Estimated by a model fitted to DFT

compound; theory; remark; ideal work of separation [J m⁻²]
P-62m Pt2Ge(10-10) on I41/a CaZnF4(112); ML-predicted r2SCAN+rVV10; this method failed a lab check: work of separation; 0.69